Task: estimate the ML-r2SCAN+rVV10 result for AmGaBr4 (I-4, tetragonal).
Answer: stiffness coefficient c11 24 GPa

Q: What does ML-r2SCAN and HSE06 give for K2Ni2NpS4 (C2/m, monoclinic)?
A: The stiffness coefficient c11 is 80 GPa.

Task: estimate the ML-r2SCAN meta-GGA result for GeMo2O8 (P2/c, monoclinic).
Answer: stiffness coefficient c11 192 GPa

Q: What does ML-r2SCAN meta-GGA give for CaB2Se4 (Cc, monoclinic)?
A: The stiffness coefficient c11 is 65 GPa.

Q: What does ML-r2SCAN meta-GGA give for SrNiTa9 (P63/mmc, hexagonal)?
A: The stiffness coefficient c11 is 248 GPa.

Q: What does ML-r2SCAN meta-GGA give for SrCu5Sn4 (P4/mmm, tetragonal)?
A: The stiffness coefficient c11 is 113 GPa.

Q: What does ML-r2SCAN+rVV10 give for CaHf3S6 (C2/m, monoclinic)?
A: The stiffness coefficient c11 is 142 GPa.

Task: estimate the ML-r2SCAN meta-GGA result for Co3Al2Ge2 (R3m, rhombohedral).
Answer: stiffness coefficient c11 299 GPa